Approximate values from a learned model for possibly hypothetical materials

Task: estimate the ML-r²SCAN result for Zr2Rh on InAlAs2(001).
Answer: interfacial energy γ -0.26 J m-2

Q: What does ML-r²SCAN give for the SiGe(001)–ScPt interface?
A: The interfacial energy γ is 0.48 J m-2.

Q: What does ML-r²SCAN give for the 6H-SiC(000-1)–Y<sub>3</sub>Si<sub>5</sub> interface?
A: The interfacial energy γ is 1.64 J m-2.

Task: estimate the ML-r²SCAN result for the CdTe(110)–Zr<sub>2</sub>Ni interface.
Answer: interfacial energy γ 0.17 J m-2